Predictions of a model fitted to DFT

Q: What does ML-DFT (r2SCAN) give for orthorhombic CaAu2In5 (Immm)?
A: The plasma frequency is 5.06 eV.

Q: What does ML-DFT (r2SCAN) give for rhombohedral RaRh4O8 (R-3m)?
A: The plasma frequency is 1.02 eV.

Q: What does ML-DFT (r2SCAN) give for trigonal ordered YMg0.5Zn1.5 (P-3m1)?
A: The plasma frequency is 3.53 eV.

Task: estimate the ML-DFT (r2SCAN) result for Ta9Nb2Si4Au3 (P2/c).
Answer: plasma frequency 2.51 eV

Q: What does ML-DFT (r2SCAN) give for triclinic LaPtAu (P1)?
A: The plasma frequency is 3.01 eV.

Task: estimate the ML-DFT (r2SCAN) result for monoclinic Mg3Zn8In6Cu4 (P2/m).
Answer: plasma frequency 6.09 eV

Q: What does ML-DFT (r2SCAN) give for YInAg2Al (I4mm)?
A: The plasma frequency is 5.76 eV.

Task: estimate the ML-DFT (r2SCAN) result for tetragonal Cu2SnSiAs4 (I-4).
Answer: plasma frequency 3.78 eV

Task: estimate the ML-DFT (r2SCAN) result for Hf2GaSi (Amm2).
Answer: plasma energy in r2SCAN 4.25 eV

Task: estimate the ML-DFT (r2SCAN) result for orthorhombic Ba2Au3As4 (Fmmm).
Answer: plasma frequency 2.65 eV

Task: estimate the ML-DFT (r2SCAN) result for Sr16Ni3Ir (I4/mmm).
Answer: plasma frequency 1.89 eV

Q: What does ML-DFT (r2SCAN) give for tetragonal Sr3Al2 (P42/mnm)?
A: The plasma frequency is 1.78 eV.

Task: estimate the ML-r2SCAN+rVV10 result for monoclinic La8Bi3Te3 (C2).
Answer: plasma frequency 1.75 eV

Task: estimate the ML-DFT (r2SCAN) result for orthorhombic Sr6ZnIn2Cu9 (Pmc21).
Answer: plasma frequency 3.26 eV

Task: estimate the ML-DFT (r2SCAN) result for hexagonal V4ZnC2Te (P-6m2).
Answer: plasma frequency 2.69 eV

Task: estimate the ML-DFT (r2SCAN) result for orthorhombic Si5Ni4Ge5Pt6 (Cmm2).
Answer: plasma frequency 3.55 eV

Task: estimate the ML-DFT (r2SCAN) result for monoclinic Hf2MnGa8Ag3 (Pm).
Answer: plasma frequency 3.52 eV

Task: estimate the ML-DFT (r2SCAN) result for tetragonal Sc2Ir3Bi (P4/nmm).
Answer: plasma frequency 3.55 eV

Task: estimate the ML-DFT (r2SCAN) result for Ca4Ag3Pd2N (Immm).
Answer: plasma frequency 3.38 eV

Task: estimate the ML-DFT (r2SCAN) result for CeAlSn5Pt8Rh16 (P-42m).
Answer: plasma frequency 2.86 eV

Q: What does ML-DFT (r2SCAN) give for tetragonal CaZn2Ir2 (P4/nmm)?
A: The plasma frequency is 3.66 eV.

Q: What does ML-DFT (r2SCAN) give for tetragonal Hf3Sc9Nb8Pt12 (P4/mmm)?
A: The plasma frequency is 3.74 eV.

Task: estimate the ML-DFT (r2SCAN) result for Y2Ga2Al (Pnma).
Answer: plasma frequency 2.68 eV

Task: estimate the ML-DFT (r2SCAN) result for Hf2Ni2Cu2InW (P-4m2).
Answer: plasma frequency 3.70 eV